triclinic PtIr2Co2 (space group P1, #1)
functional: ML-r²SCAN
reflectance at a wavelength of 650 nm: 70.3 %

monoclinic MnW15B16 (space group C2, #5)
functional: ML-r²SCAN
solar absorptance α_s (opaque): 36.4 %

C10H11CrNO2 (space group P21/m)
functional: ML-r²SCAN
hole DOS effective mass: 17.5 m_0

trigonal La2O3(0001) on LiOH(001)
functional: ML-r²SCAN+rVV10 with HSE06 band edges
CBO (La2O3 − LiOH): 0.32 eV

La2Be2GeO7 (space group P-421m)
functional: ML-r²SCAN
energy separation ΔE to the next valence band: 0.001 eV

rhombohedral Sn4Pt4VTi3Li3 (space group R3m, #160)
functional: ML-r²SCAN+rVV10
saturation magnetisation μ_0M_s: 0.022 T

interface of In0.8125Ga0.1875As0.5P0.5 with InAlAs (In content 93.75%) on InP(001)
functional: ML-HSE06 + spin-orbit coupling
estimated band gap of In0.9375Al0.0625As: 0.473 eV

rhombohedral Zr2Ni2Ge (space group R-3m, #166)
functional: ML-r²SCAN
remark: probably metallic, and in good metals electrons carry most of the heat
minimum lattice thermal conductivity κ_min: 0.91 W/(m·K)